The following values are all machine-learning estimates of the named functional's results, rather than calculations or measurements. Some random noise has been added.

The ML-estimated r2SCAN functional places the relaxed separation energy per unit area for an overlayer of Pt(001) on GaPO4(01-12) (berlinite structure) with S at a dose of 5.2e14 cm^-2 at the buried interface (remark: not checked against measurements) at 0.0 J/m2.
Based on ML-estimated r2SCAN, the relaxed work of separation (impurity left on the energetically preferred surface) for an interface holding 6.7e14 Mn atoms per square centimetre between RuAl(110) and YF3(111) (β-YF3 structure) (remark: not checked against measurements) is estimated at about 1.01 J/m2.
Method: ML-estimated r2SCAN; property: work of separation (relaxed separated slabs minus the joined interface, per unit area, with the impurity on its preferred side); structure: Na(110) on OsB2(110) (ruthenium diboride structure) with N at 9.0 atoms per nm² where the two meet (remark: not checked against measurements); value: 2.0 J/m².
Applied to Au(111)/rock salt-type NbC(110) with 0.54 ML of F between film and substrate (remark: not checked against measurements), ML-estimated r2SCAN gives the work of separation (relaxed separated slabs minus the joined interface, per unit area, with the impurity on its preferred side) as 0.0 J/m².
Our ML-estimated r2SCAN estimate of the relaxed separation energy per unit area for In(101) on baddeleyite-type ZrO2(111) with 6.1e14 atoms/cm² of S trapped beneath the film (remark: not checked against measurements) is about 0.26 J/m².
As for an overlayer of Fe(110) on Pt-ended delafossite-type PtCoO2(0001) with B at an areal density of 8.8 nm^-2 at the buried interface (remark: this method has passed no lab check, and failed one on pairs that react), the work of separation (relaxed separated slabs minus the joined interface, per unit area, with the impurity on its preferred side) with ML-estimated r2SCAN+rVV10 comes out at 5.6 J/m2.
Evaluating the relaxed work of separation for the Mo(110)/orthorhombic perovskite-type LaScO3(010) interface with 3/4 ML of F (remark: this method failed a lab check: a work of adhesion's change between two substrates) with ML-estimated r2SCAN+rVV10 gives about 1.97 J/m².
The table lists the ML-estimated r2SCAN+rVV10 relaxed work of separation (impurity left on the energetically preferred surface) for the Pd(001)/PbF2(111) (fluorite structure) junction incorporating Si at a coverage of 3/4 ML (remark: this method failed a lab check: a work of adhesion's change between two substrates) as 1.4 J/m2.
Checked the ML-estimated r2SCAN+rVV10 film-substrate work of separation (including relaxation, with the impurity remaining on the surface where it is more stable) for Ag(111) deposited over 14.2 Ti atoms per square nanometre on Mo-ended CuAl2-type Mo2B(001) (remark: this method has passed no lab check, and failed one on pairs that react) and got 3.6 J/m2.
